Surrogate-model predictions

P-3m1 ZrS2(0001) on P-3m1 PtS2(0001) by surrogate r2SCAN+rVV10 -> work of separation 0.35 J m⁻²
I4/mmm TiAl3(112) on P41212 SiO2(101) by surrogate r2SCAN+rVV10 (remark: this method failed a lab check: work of separation) -> work of separation 2.26 J m⁻²
bcc Cs(100)/cubic BP(100) interface by surrogate r2SCAN+rVV10 (remark: this method failed a lab check: work of separation) -> work of separation 1.69 J m⁻²
Pm-3m PdCu3(110) on P-3m1 Ti2O(0001) by surrogate r2SCAN+rVV10 -> work of separation 4.6 J m⁻²